- HgInPS: ML-estimated band-gap energy ~ 1.10 electron volts
Slide 4: Pr2Sm at a glance
ML-estimated Young's modulus: 33.8 GPa